crystal & symmetry & theory & result \\
\hline
CaTiAgGe & C2/m, No. 12 & ML-r2SCAN & reflectivity at 550 nm 48.1 % \\
SnPt6PbSe10 & P1, No. 1 & ML-r2SCAN+rVV10 shifted to the HSE06 gap & predicted absorption onset energy minus bandgap 0.313 eV \\